Properties predicted by machine learning for known or invented materials

| Compound | Space group | Theory | Bulk modulus [GPa] |
|---|---|---|---|
| La5YSi4Ge5Mo5 | P4/nmm | ML-r2SCAN meta-GGA | 96 |
| Cr3Ba | I-4 | ML-r2SCAN meta-GGA | 35.3 |
| La4AuGe3 | P2/c | ML-r2SCAN meta-GGA | 62 |
| NdHBr2 | P63/mmc | ML-r²SCAN+rVV10 | 26.9 |